Estimates for ideal, clean interfaces

{"formula": "Ca3PN(110) covered by pentatungsten trisilicide (100)", "xc": "ML-estimated r2SCAN+rVV10", "remark": "this method failed a lab check: work of separation", "ideal work of separation (W_sep) [J/m2]": 2.44}